Formula & Space group & Functional & Remark & Result \\
\hline
RbPbBr2I & Pmmm & ML-r2SCAN+rVV10 & - & effective mass (holes) 0.41 m₀ \\
Pd(111) on YVO4(110) (zircon structure) & - & ML-r2SCAN+rVV10 with HSE06 band edges & - & n-type barrier height 0.76 eV \\
NaLiPbSnBi6 & R3m & ML-r2SCAN+rVV10 & - & formation energy from the elements -0.13 eV/atom \\
Pd$_3$Sn(111)/Hf$_2$Te(001) & - & ML-r2SCAN+rVV10 & this method failed a lab check & ideal work of separation (W$_{sep}$) 1.90 J m-2 \\